Values estimated by a neural network.

We ran ML-DFT (r2SCAN) on amorphous Zr16.8Y11.7B8.1O63.4 (remark: a learned potential made the glass) and found that its static dielectric constant is 18.2.
We ran ML-DFT (r2SCAN) on amorphous Si13S12Se54Te21 (remark: a learned potential made the glass) and found that its static dielectric constant is 11.4.
When amorphous Sn45As37Zn18 oxide is calculated with ML-DFT (r2SCAN) (remark: a learned potential made the glass), the static dielectric constant is 12.2.
When amorphous Hf19.9La12.8Zr2.8O64.5 is calculated with ML-DFT (r2SCAN) (remark: a learned potential made the glass), the static dielectric constant is 21.8.